Within ML-r2SCAN+rVV10 with HSE06 band edges, the ScNi2(100) [Fd-3m]/MnO2(100) [P42/mnm] interface (remark: this method failed a lab check) is found to have an electron Schottky barrier of 0.12 eV.